Estimates, from a fitted model

compound | ML-estimated band gap [electron volts]
Si2C0.92O0.08N4 5.3
BiLiS4Sn 1.4
GaKTe2 1.6
Cd0.85S0.8Ga0.2P0.15 2.1
ZnSnB1.94Al0.06O6 4.9
CsPbI2.17Br0.83 1.9
Ba2Bi2O2S3 1.7
ClSTb [P4/nmm] 3.2
RbMn0.2Ge0.8Cl3 3.1
La1.94Ce0.06VNiO6 0.49
ClInO 4.1
ScNb6GaWO21 3.4
Ba2As1.41Bi0.59Se5 1.2
Zn0.85S0.61Ga0.39P0.15 2.2
Cu2GeO3 2.1
Rb1.85Cs0.15Se5 [No. 19] 1.6